Surrogate-model predictions

| formula | theory | remark | result |
|---|---|---|---|
| TiO2 (110) (P42/mnm) on top of CaMg2N2 (0001) (P-3m1) | estimated r2SCAN+rVV10 | - | work per unit area to separate the interface into two free surfaces 1.05 J/m² |
| Cmcm LaRh(010) on P42/mnm Ti2N(110) | estimated r2SCAN+rVV10 | - | work per unit area to separate the interface into two free surfaces 2.42 J/m² |
| ZrH2 (101) (I4/mmm) on top of NdB6 (111) (Pm-3m) | estimated r2SCAN+rVV10 | - | work per unit area to separate the interface into two free surfaces 1.98 J/m² |
| Hf5Si3 (0001) (P63/mcm) on top of Ti2GaN (0001) (P63/mmc) | estimated r2SCAN+rVV10 | - | work per unit area to separate the interface into two free surfaces 4.44 J/m² |
| Ti5Si4 (001) (P41212) on top of PbCl2 (100) (Pnma) | estimated r2SCAN+rVV10 | this method failed a lab check: work of separation | work per unit area to separate the interface into two free surfaces 1.57 J/m² |
| Co (111) (Fm-3m) on top of ZrO2 (110) (P21/c) | estimated r2SCAN+rVV10 | this method failed a lab check: work of separation | work per unit area to separate the interface into two free surfaces 1.26 J/m² |
| Re (0001) deposited on fluorite-type ThO2 (111) | estimated r2SCAN+rVV10 | this method failed a lab check: a work of adhesion's change between two substrates | reversible work per unit area to separate the interface into two free surfaces 1.23 J/m² |
| YH2 (110) (Fm-3m) on top of LaRh2 (100) (Fd-3m) | estimated r2SCAN+rVV10 | - | work per unit area to separate the interface into two free surfaces 2.65 J/m² |
| InSb (110) (F-43m) on top of KMgF3 (100) (Pm-3m) | estimated r2SCAN+rVV10 | - | work per unit area to separate the interface into two free surfaces 0.19 J/m² |
| HfSe3 (001) (P21/m) on top of Bi4Si3O12 (110) (I-43d) | estimated r2SCAN+rVV10 | - | work per unit area to separate the interface into two free surfaces 0.24 J/m² |
| Im-3m W(110) on Fmmm Rb2P3(001) | estimated r2SCAN+rVV10 | this method failed a lab check: work of separation | work per unit area to separate the interface into two free surfaces 0.48 J/m² |
| Na (100) (Im-3m) on top of Co2MnGa (110) (Fm-3m) | estimated r2SCAN+rVV10 | - | work per unit area to separate the interface into two free surfaces 1.27 J/m² |
| Rb2S3 (010) (Cmc21) on top of AlGaN2 (100) (Pmc21) [wurtzite (11-20)] | estimated r2SCAN+rVV10 | - | work per unit area to separate the interface into two free surfaces 0.74 J/m² |
| Pm-3m TiRu(110) on Imma MgB7(011) | estimated r2SCAN+rVV10 | this method failed a lab check: work of separation | work per unit area to separate the interface into two free surfaces 4.69 J/m² |
| SrHg (100) (Pm-3m) on top of Zr5Si3 (10-10) (P63/mcm) | estimated r2SCAN+rVV10 | - | work per unit area to separate the interface into two free surfaces 2.2 J/m² |
| Ag (111) (Fm-3m) on top of YH2 (110) (Fm-3m) | estimated r2SCAN+rVV10 | - | work per unit area to separate the interface into two free surfaces 1.55 J/m² |